Approximate values from a learned model for materials that may not exist

We ran ML-r2SCAN meta-GGA on tetragonal Pt3Ge (#123) and found that its mean atomic volume is 15.0 Å^3/atom.